Output of a DFT surrogate

Ag5 Mg4 Sn1 (P4/mmm) by ML-r2SCAN meta-GGA → Im ε_inter at ħω = 0.75 eV 54
Ba1 F1 Mg1 P1 (P4/nmm), at 300 K by ML-r2SCAN meta-GGA → four-phonon percentage of the total scattering rate of heat-carrying phonons 6.4
Br4 C8 F4 N2 O4 (C2/c) by ML-r2SCAN+rVV10 shifted to the HSE06 gap → index of refraction at 589 nm 1.97
SrFePtSn2 (P4/nmm) by ML-r2SCAN meta-GGA → total DOS at the Fermi energy calculated with SOC 0.475 per eV per atom